Surrogate-model predictions

Calculations on a film of Co$_{2}$B(211) [I4/mcm] on TiN(100) [Fm$\bar{3}$m] with surrogate r2SCAN+rVV10 yield a separation work of 2.23 J/m2.

Calculations on Pm-3m Ni3Ge(100) on P42/n Zr3Ge(100) with surrogate r2SCAN+rVV10 yield a separation work of 4.56 J/m2.

With surrogate r2SCAN+rVV10, we obtain for Pt(001) on YAlO3(010) (orthorhombic perovskite structure) (remark: this method failed a lab check: a work of adhesion's change between two substrates) an ideal work of separation (W$_{sep}$) of 2.41 J/m2.

With surrogate r2SCAN+rVV10, we obtain for a film of Ti$_{3}$AlC$_{2}$(0001) [P6$_{3}$/mmc] on Bi(01$\bar{1}$5) [R$\bar{3}$m] a separation work of 2.27 J/m2.